According to ML-r2SCAN+rVV10 with HSE06 band edges, P63/mmc Ru(0001) on I-42m Cu2ZnGeS4(110) (remark: this method failed a lab check) has an electron barrier of 0.61 eV.
According to ML-HSE06 + SOC, an InxGa1−xP (x = 0.5)/AlxGa1−xAs (x = 0.6875) heterostructure, coherently strained to (001)-oriented GaAs (remark: this method failed a lab check) has an electron barrier from the first layer into the second of 0.11 eV.